# Surrogate-model predictions for materials that may not exist (not first-principles results)

According to ML-r2SCAN+rVV10 with HSE06 band edges, Pd(110)/1L PtTe2 (remark: this method failed a lab check) has an E_c − E_F at the interface of 1.04 eV.
At the ML-r2SCAN, quasi-harmonic to first order level, Mn9Zr2Si4 (P-3m1, #164) shows a r2SCAN-calculated average linear thermal expansivity at room temperature of 11.8 ppm/°C.
According to ML-r2SCAN+rVV10, Au4Tl2S3 (Pmmn, #59) (remark: without LO-TO splitting) has an ω_max(Γ) of 377 cm-1.
According to ML-r2SCAN+rVV10 with HSE06 band edges, the AgCu2PS4(010) [Pmn21]/SrTiO3(100) [Pm-3m] heterojunction, coincidence cell 2 has an E_v(AgCu2PS4) - E_v(SrTiO3) of 0.89 eV.